Estimated by a model fitted to DFT

According to ML-estimated r²SCAN+rVV10, a film of AgLaOS(102) on SrS(100) has a work of separation of 0.64 J/m^2.

According to ML-estimated r²SCAN+rVV10, a film of ThSe(100) on Co2B(110) has a work of separation of 3.17 J/m^2.

According to ML-estimated r²SCAN+rVV10, I4/m Hf5Te4(100) on Pm-3n Nb3Te(110) has a work of separation of 2.6 J/m^2.

At the ML-estimated r²SCAN+rVV10 level, Ce(001) on ZrN(110) (rock salt structure) (remark: this method has passed no lab check, and failed one on pairs that react) shows a work of separation of 2.86 J/m^2.